Estimates for ideal, clean interfaces

At the estimated r2SCAN+rVV10 level, a film of Pt3Sn(111) on TiSi2(111) (C49 structure) (remark: this method has passed no lab check, and failed one on pairs that react) shows a work of separation of 3 J/m².

At the estimated r2SCAN+rVV10 level, Pnma TiB(101) on P63/mmc TiSe(10-10) shows a work of separation of 2.62 J/m².

At the estimated r2SCAN+rVV10 level, Ge3N4(10-10) (P31c) on a LaCuOS(001) (P4/nmm) substrate shows a work of separation of 2.12 J/m².

According to estimated r2SCAN+rVV10, ThTe(110) (Pm-3m) on a HfIr3(100) (Pm-3m) substrate has a work of separation of 4.14 J/m².

At the estimated r2SCAN+rVV10 level, TiGa3(101) (I4/mmm) on a Cu3Sn(100) (Pmmn) substrate shows a work of separation of 2.48 J/m².

According to estimated r2SCAN+rVV10, LaNi2(100) (Fd-3m) on a TbMg(100) (Pm-3m) substrate has a work of separation of 2.74 J/m².

According to estimated r2SCAN+rVV10, HfRu(110) (Pm-3m) on a ZnCN2(110) (I-42d) substrate (remark: this method failed a lab check: work of separation) has a work of separation of 1.58 J/m².

At the estimated r2SCAN+rVV10 level, GeO2(10-11) (P3121) on a MgWO4(110) (P2/c) substrate shows a work of separation of 1.41 J/m².

At the estimated r2SCAN+rVV10 level, a film of Ni(001) on YVO4(110) (zircon type) (remark: this method failed a lab check: a work of adhesion's change between two substrates) shows a work of separation of 1.42 J/m².

According to estimated r2SCAN+rVV10, Nb2AlC(0001) (P63/mmc) on an AgGaSe2(103) (I-42d) substrate (remark: this method failed a lab check: work of separation) has a work of separation of 3.08 J/m².

According to estimated r2SCAN+rVV10, NbN(100) (Fm-3m) on a CsHgF3(110) (Pm-3m) substrate (remark: this method failed a lab check: work of separation) has a work of separation of 2.3 J/m².

At the estimated r2SCAN+rVV10 level, CoGa(111) (Pm-3m) on a MgAu(111) (Pm-3m) substrate shows a work of separation of 2.69 J/m².

At the estimated r2SCAN+rVV10 level, LaZn(110) (Pm-3m) on a TiAl(110) (P4/mmm) substrate shows a work of separation of 2.28 J/m².

At the estimated r2SCAN+rVV10 level, R-3m HgIn(10-14) on Cmc21 Ag2GeS3(100) (remark: this method failed a lab check: work of separation) shows a work of separation of 0.65 J/m².

According to estimated r2SCAN+rVV10, MgAl2O4(110) (Fd-3m) on a BeS(110) (F-43m) substrate has a work of separation of 1.45 J/m².

According to estimated r2SCAN+rVV10, Fm-3m Rh(110) on F-43m GaSb(110) (remark: this method failed a lab check: work of separation) has a work of separation of 3.01 J/m².

According to estimated r2SCAN+rVV10, YSi2(101) (I41/amd) on a CdTe(110) (F-43m) substrate (remark: this method failed a lab check: work of separation) has a work of separation of 1.06 J/m².

According to estimated r2SCAN+rVV10, NdCd(111) (Pm-3m) on a FePt(101) (P4/mmm) substrate has a work of separation of 3.23 J/m².

According to estimated r2SCAN+rVV10, Pt3Ge(101) (I4/mcm) on a LaPb3(110) (Pm-3m) substrate has a work of separation of 2.31 J/m².

At the estimated r2SCAN+rVV10 level, VN(100) (Fm-3m) on a Si(100) (Fd-3m) substrate (remark: this method failed a lab check: work of separation) shows a work of separation of 1.57 J/m².

According to estimated r2SCAN+rVV10, P-6m2 WN(10-10) on P63/mmc AlTi4N3(0001) has a work of separation of 4.95 J/m².

According to estimated r2SCAN+rVV10, TiTe2(0001) (P-3m1) on a LaPd3(111) (Pm-3m) substrate has a work of separation of 1.33 J/m².

According to estimated r2SCAN+rVV10, Ti5Si3(0001) (P63/mcm) on an Ir4Si5(10-1) (P21/m) substrate has a work of separation of 3.59 J/m².

At the estimated r2SCAN+rVV10 level, Cu3Au(100) (Pm-3m) on a RbSmO2(0001) (R-3m) substrate (remark: this method failed a lab check: work of separation) shows a work of separation of 0.46 J/m².